Machine-learning estimates for real and hypothetical materials (not calculations)

crystal & space group & case & method & ionisation energy [eV] \\
\hline
SrSnB12 & Fm-3m & (111) surface, from the bulk band edges & ML-r²SCAN & 4.79 \\
Ba₄Sr₆Mn₅Po₅O₃₀(101̄) slab & P1̄, #2 & from the bulk band edges & ML-r2SCAN+U & 4.09 \\
Bi₂Sn₂O₇(130) slab & Cc, #9 & from the bulk band edges & ML-HSE06 & 7.07 \\
Pb2CaO2Cl2 & C2/m & (001) surface, from the bulk band edges & ML-HSE06 & 6.37 \\